Surrogate-model predictions

A nearest-neighbor pair of a Fe_i interstitial and a N_O substitution in o-HfO2 (Pca21) was studied in surrogate HSE06, where its pair binding energy (N_O(-1) + Fe_i(0) → N_O–Fe_i(-1)) equals 0.28 eV. Sn at a Si site beside O in place of one C atom in 4H-SiC was studied in ML-HSE06, where its binding energy for E_F pinned at the valence band's top equals 0.37 eV. Within surrogate HSE06, the nearest-neighbour configuration of an interstitial Cu atom and La at a site normally held by Zr in monoclinic ZrO2 is found to have a binding energy of the neutral pair of 4.4 eV. Within estimated HSE06, Li occupying one Al site paired with Sc substituting for Al at nearest-neighbour distance in α-Al2O3 (R-3c) is found to have a binding energy (positive if they attract) (Li_Al(+1) + Sc_Al(0) → Li_Al–Sc_Al(+1)) of 0.41 eV.